Estimates for ideal, clean interfaces

ML-r²SCAN+rVV10 run on erbium antimonide (100) [Fm-3m] on an indium bismuthide (001) [P4/nmm] substrate finished: work of separation = 0.55 J/m²
ML-r²SCAN+rVV10 run on indium monotelluride (111) [Fm-3m] on a silicon carbide (110) [F-43m] substrate (remark: this method failed a lab check: work of separation) finished: work of separation = 1.83 J/m²
ML-r²SCAN+rVV10 run on I4/mmm TaNi2(001) on Pmmn Ag3Sn(001) finished: work of separation = 3.06 J/m²
ML-r²SCAN+rVV10 run on vanadium monoboride (010) [Cmcm] on a magnesium diboride (10-10) [P6/mmm] substrate finished: work of separation = 7.48 J/m²
ML-r²SCAN+rVV10 run on nickel carbide (01-12) [R-3c] on a FeCo(110) [Pm-3m] substrate finished: work of separation = 4.07 J/m²
ML-r²SCAN+rVV10 run on C2/m TaAs2(20-1) on Pm-3m PdCu3(100) finished: work of separation = 2.58 J/m²
ML-r²SCAN+rVV10 run on TiN(001) on TiSi-ended Ti5Si3(10−11) (Mn5Si3 structure) (remark: this method has passed no lab check, and failed one on pairs that react) finished: work of separation = 1.85 J/m²
ML-r²SCAN+rVV10 run on Fm-3m Ni(110) on Pm-3m LuPd(100) finished: work of separation = 4.23 J/m²
ML-r²SCAN+rVV10 run on niobium diantimonide (10-1) [C2/m] on a neodymium(0001) [P63/mmc] substrate finished: work of separation = 2.1 J/m²
ML-r²SCAN+rVV10 run on Fm-3m ThSe(100) on Fd-3m LaRh2(100) finished: work of separation = 2.66 J/m²
ML-r²SCAN+rVV10 run on CuAu(001) [P4/mmm] on a BaMoO3(110) [Pm-3m] substrate finished: work of separation = 1.46 J/m²
ML-r²SCAN+rVV10 run on Ti2InN(0001) [P63/mmc] on a dysprosium dihydride (111) [Fm-3m] substrate finished: work of separation = 2.51 J/m²
ML-r²SCAN+rVV10 run on film of palladium(001) on SnO2-ended barium stannate (001) (remark: this method failed a lab check: a work of adhesion's change between two substrates) finished: work of separation = 1.88 J/m²
ML-r²SCAN+rVV10 run on Fm-3m ErSb(100) on P42/mnm CrO2(101) finished: work of separation = 2.23 J/m²
ML-r²SCAN+rVV10 run on Pm-3m MgAu(110) on R-3c Al2O3(01-12) (remark: this method failed a lab check: work of separation) finished: work of separation = 1.52 J/m²
ML-r²SCAN+rVV10 run on KErS2(0001) [R-3m] on a lithium sulfide (111) [Fm-3m] substrate finished: work of separation = 0.41 J/m²
ML-r²SCAN+rVV10 run on niobium diarsenide (20-1) [C2/m] on a cadmium selenide (10-10) [P63mc] substrate (remark: this method failed a lab check: work of separation) finished: work of separation = 0.83 J/m²
ML-r²SCAN+rVV10 run on niobium diboride (0001) [P6/mmm] on a CaCd2Sb2(0001) [P-3m1] substrate (remark: this method failed a lab check: work of separation) finished: work of separation = 2.53 J/m²
ML-r²SCAN+rVV10 run on YGe3(010) [Cmcm] on an InGaO3(0001) [P63/mmc] substrate (remark: this method failed a lab check: work of separation) finished: work of separation = 2.41 J/m²
ML-r²SCAN+rVV10 run on CuAu3(100) [Pm-3m] on a SrPd5(0001) [P6/mmm] substrate finished: work of separation = 3.34 J/m²
ML-r²SCAN+rVV10 run on Fm-3m PaAs(100) on Imm2 Cu2GeTe3(010) finished: work of separation = 0.9 J/m²
ML-r²SCAN+rVV10 run on thorium mononitride (111) [Fm-3m] on a tungsten ditelluride (001) [Pmn21] substrate finished: work of separation = 1.75 J/m²
ML-r²SCAN+rVV10 run on film of tin(100) on iridium monosilicide (011) (remark: this method has passed no lab check, and failed one on pairs that react) finished: work of separation = 1.83 J/m²
ML-r²SCAN+rVV10 run on holmium monotelluride (100) [Fm-3m] on a CaNb2O4(100) [Pbcm] substrate (remark: this method failed a lab check: work of separation) finished: work of separation = 1.11 J/m²
ML-r²SCAN+rVV10 run on zirconium dodecaboride (110) [Fm-3m] on a zirconium monotelluride (10-10) [P-6m2] substrate finished: work of separation = 1.26 J/m²
ML-r²SCAN+rVV10 run on Ta5N6(0001) [P63/mcm] on an AuSn(10-11) [P63/mmc] substrate finished: work of separation = 2.24 J/m²
ML-r²SCAN+rVV10 run on praseodymium bromide (10-10) [P63/m] on a barium aluminate (0001) [P6322] substrate finished: work of separation = 0.41 J/m²
ML-r²SCAN+rVV10 run on film of gold(111) on yttrium orthosilicate (001) (remark: this method failed a lab check: a work of adhesion's change between two substrates) finished: work of separation = 0.78 J/m²
ML-r²SCAN+rVV10 run on film of rhodium(111) on calcium molybdate (112) (remark: this method failed a lab check: a work of adhesion's change between two substrates) finished: work of separation = 0.81 J/m²
ML-r²SCAN+rVV10 run on TiGa3(112) [I4/mmm] on a Ru2Si(001) [Pnma] substrate finished: work of separation = 3.66 J/m²
ML-r²SCAN+rVV10 run on silver(110) [Fm-3m] on an actinium dihydride (111) [Fm-3m] substrate finished: work of separation = 1.57 J/m²
ML-r²SCAN+rVV10 run on P63/mmc Os(0001) on P-3m1 Ta2C(01-11) finished: work of separation = 4.88 J/m²